ML estimates for possibly hypothetical materials (not simulated directly):

formula & space group & functional & highest longitudinal phonon frequency at gamma [cm-1] \\
\hline
holmium oxyfluoride & Pnma, #62 & ML-DFT-r2SCAN & 627 \\
AcOBr & P4/nmm & ML-DFT-r2SCAN & 487 \\